Machine-learning estimates, not calculations

{"compound": "tetragonal tantalum dioxide (100) deposited on fcc gold(110)", "method": "ML-r²SCAN+rVV10", "work per unit area to separate the interface into two free surfaces [J m-2]": 0.8}
{"compound": "hexagonal rhenium(10-10) deposited on rock-salt terbium monotelluride (100)", "method": "ML-r²SCAN+rVV10", "work per unit area to separate the interface into two free surfaces [J m-2]": 2.4}
{"compound": "silica(101) (I-42d) deposited on orthorhombic calcium bromide (110)", "method": "ML-r²SCAN+rVV10", "work per unit area to separate the interface into two free surfaces [J m-2]": 1.5}
{"compound": "sulvanite-type copper tantalum telluride (110) deposited on cubic germanium(110)", "method": "ML-r²SCAN+rVV10", "work per unit area to separate the interface into two free surfaces [J m-2]": 1}
{"compound": "cubic iron(II,III) oxide (111) deposited on hexagonal beryllium(0001)", "method": "ML-r²SCAN+rVV10", "work per unit area to separate the interface into two free surfaces [J m-2]": 2.4}
{"compound": "cubic FeNi3(110) deposited on orthorhombic platinum digermanide (010)", "method": "ML-r²SCAN+rVV10", "work per unit area to separate the interface into two free surfaces [J m-2]": 3.1}
{"compound": "cubic Ba3SnO(100) deposited on tetragonal indium bismuthide (001)", "method": "ML-r²SCAN+rVV10", "work per unit area to separate the interface into two free surfaces [J m-2]": 1.2}
{"compound": "Pm-3m LaPb3(111) on P4/mmm FePt(101)", "method": "ML-r²SCAN+rVV10", "work per unit area to separate the interface into two free surfaces [J m-2]": 2.4}
{"compound": "P-43n Ag3PO4(110) on P4/mmm K2PdCl4(201)", "method": "ML-r²SCAN+rVV10", "work per unit area to separate the interface into two free surfaces [J m-2]": 0.5}
{"compound": "hexagonal pentatitanium trisilicide (0001) deposited on trigonal BaMg2P2(0001)", "method": "ML-r²SCAN+rVV10", "remark": "this method failed a lab check: work of separation", "work per unit area to separate the interface into two free surfaces [J m-2]": 2.5}
{"compound": "perovskite Ti3AlC(100) deposited on orthorhombic lead zirconate (001)", "method": "ML-r²SCAN+rVV10", "remark": "this method failed a lab check: work of separation", "work per unit area to separate the interface into two free surfaces [J m-2]": 3.4}
{"compound": "orthorhombic YCuS2(100) deposited on cubic germanium telluride (100)", "method": "ML-r²SCAN+rVV10", "work per unit area to separate the interface into two free surfaces [J m-2]": 0.3}
{"compound": "vanadium(110) on B-terminated magnesium diboride (10−14)", "method": "ML-r²SCAN+rVV10", "remark": "this method has passed no lab check, and failed one on pairs that react", "reversible work per unit area to separate the interface into two free surfaces [J m-2]": 3.5}
{"compound": "C2/m TaAs2(20-1) on Fm-3m Co2MnGa(110)", "method": "ML-r²SCAN+rVV10", "work per unit area to separate the interface into two free surfaces [J m-2]": 2.7}
{"compound": "tetragonal ditantalum boride (101) deposited on rhombohedral Bi2Te2S(0001)", "method": "ML-r²SCAN+rVV10", "remark": "this method failed a lab check: work of separation", "work per unit area to separate the interface into two free surfaces [J m-2]": 1.9}
{"compound": "cubic Co2MnGa(110) deposited on cubic scandium trialuminide (110)", "method": "ML-r²SCAN+rVV10", "work per unit area to separate the interface into two free surfaces [J m-2]": 3.7}